Surrogate-model predictions

1. 4H-SiC, extra, interstitial C atom next to a Li interstitial: ML-HSE06 complex binding energy for total charge 0 1.93 eV
2. α-quartz SiO2, substitutional lithium on the silicon sublattice next to rhenium at a silicon site: ML-HSE06 binding energy evaluated at the conduction band's bottom -0.73 eV
3. polar orthorhombic HfO2, Na-on-Hf substitution immediately neighbouring Ti substituting for Hf: estimated HSE06 binding energy evaluated at mid-gap 0.4 eV
4. zinc-blende InP, Cl replacing a P atom paired with a missing In atom: surrogate HSE06 energy lowering upon pairing, Cl_P(+2) + v_In(-1) → Cl_P–v_In(+1) 1.89 eV
5. zinc-blende GaAs, Si_As-W_Ga pair: estimated HSE06 binding energy associated with Si_As(-1) + W_Ga(+2) → Si_As–W_Ga(+1) 0.88 eV
6. InGaZnO4 [P2/m], Sb_Zn substitutional defect paired with the Ga vacancy at nearest-neighbour distance, an ordered alloy: estimated HSE06 binding energy for E_F pinned at the valence band's top 0.4 eV
7. wurtzite GaN, Si substituting for N paired with a missing N atom: estimated HSE06 binding energy (positive if they attract) (Si_N(+1) + v_N(+1) → Si_N–v_N(+2)) 0.47 eV
8. In0.5Ga0.5As, with In and Ga in alternate (001) planes (the real alloy is mostly random), substitutional O on the As site immediately neighbouring Sr occupying one In site: surrogate HSE06 neutral binding energy 1.93 eV
9. β-Ga2O3 [C2/m], complex of substitutional In on the Ga site and the As_Ga substitutional defect at nearest-neighbour separation: ML-estimated HSE06 charge-neutral pair binding energy 0.05 eV
10. α-Al2O3, Ge on Al's site next to Sr on Al's site: ML-estimated HSE06 complex binding energy, Ge_Al(+1) + Sr_Al(-1) → Ge_Al–Sr_Al(0) 0.71 eV
11. rutile SnO2, Se on O's site next to a vacancy of O: ML-estimated HSE06 binding energy of the +4 complex -0.5 eV
12. bixbyite In2O3, S at an O site paired with a W_In substitution: ML-predicted HSE06 binding energy associated with S_O(+2) + W_In(+3) → S_O–W_In(+5) -1.6 eV
13. silicon, complex of La replacing a Si atom and a Ni_i interstitial: estimated HSE06 binding energy associated with La_Si(0) + Ni_i(0) → La_Si–Ni_i(0) 0.6 eV
14. MgO [Fm-3m], substitutional Ti on the Mg site with Mn occupying one Mg site as its nearest neighbour: ML-estimated HSE06 binding energy for all-neutral constituents 0.3 eV
15. wurtzite AlN, Re on Al's site next to interstitial C: surrogate HSE06 binding energy with pair and constituents neutral 2.48 eV
16. HfZrO4 [Pc], complex of germanium replacing a hafnium atom and a germanium atom occupying a zirconium site, an ordered alloy: ML-HSE06 complex binding energy, Ge_Hf(0) + Ge_Zr(0) → Ge_Hf–Ge_Zr(0) 0.34 eV
17. hafnon, HfSiO4, nearest-neighbor pair of a Lu_Hf substitution and Be substituting for Hf: estimated HSE06 pair binding energy (Be_Hf(0) + Lu_Hf(-1) → Be_Hf–Lu_Hf(-1)) 0.55 eV
18. C [Fd-3m], S-on-C substitution paired with a single Li interstitial at nearest-neighbour distance: ML-HSE06 stabilization energy of the pair in S_C(0) + Li_i(-1) → S_C–Li_i(-1) 3.15 eV
19. bulk 2H-MoS2, Cl on S's site next to Na on Mo's site: estimated HSE06 energy gain upon Cl_S(+1) + Na_Mo(-2) → Cl_S–Na_Mo(-1) 1.81 eV
20. beta-Si3N4, C at a site normally held by Si and a single Fe interstitial on neighbouring sites: ML-HSE06 complex binding energy with E_F at the valence band's top 1.34 eV
21. zinc-blende AlAs, Sr occupying one Al site as a nearest neighbour of the Ge_Al substitutional defect: surrogate HSE06 energy released by the reaction Ge_Al(+1) + Sr_Al(0) → Ge_Al–Sr_Al(+1) 0.19 eV
22. monoclinic ZrO2 [P21/c], first-neighbour pair formed by substitutional Sc on the Zr site and Ba substituting for Zr: ML-HSE06 binding energy (positive if they attract) (Ba_Zr(+1) + Sc_Zr(-1) → Ba_Zr–Sc_Zr(0)) 0.92 eV
23. alpha-quartz GeO2, complex of interstitial C and Se at a site normally held by O at nearest-neighbour separation: ML-predicted HSE06 binding energy of the pair in charge state +4 -1.48 eV
24. diamond-cubic Ge [Fd-3m], Mg on Ge's site next to S on Ge's site: estimated HSE06 equilibrium binding energy at the valence band's top 1.97 eV
25. rutile (TiO2), As substituting for O directly beside Sr at a site normally held by Ti: surrogate HSE06 binding energy (positive if they attract) (between neutral defects) 2.94 eV
26. bulk 2H-WSe2, Fe_W-N_i complex: ML-predicted HSE06 binding energy (positive if they attract) (between neutral defects) 0.83 eV
27. cuprite Cu2O, magnesium replacing a copper atom next to a Ni_i interstitial: surrogate HSE06 fixed-charge binding energy (q = -1) 0.36 eV
28. bixbyite Y2O3, extra, interstitial copper atom next to an extra, interstitial lithium atom: surrogate HSE06 binding energy (positive if they attract) (Cu_i(+1) + Li_i(+1) → Cu_i–Li_i(+2)) -0.09 eV
29. sphalerite (ZnS), Y on the Zn sublattice and the N_i defect side by side: ML-predicted HSE06 binding energy for Y_Zn(+1) + N_i(+1) → Y_Zn–N_i(+2) -0.09 eV
30. zinc-blende CdTe [F-43m], Zr at a Cd site beside substitutional Cl on the Te sublattice: ML-estimated HSE06 E_B (neutral) 0.46 eV
31. ceria (CeO2) [Fm-3m], vacancy of Ce next to a vacancy of Ce: estimated HSE06 stabilization energy of the pair in v_Ce(0) + v_Ce(0) → v_Ce–v_Ce(0) 1.33 eV
32. wurtzite ZnO, complex formed by an interstitial Na atom and an interstitial vanadium atom: surrogate HSE06 hybrid DFT pairing energy for Na(i)^• + vanadium(i)^• -> (Na(i)–vanadium(i))^•• (isolated defects minus complex) -0.32 eV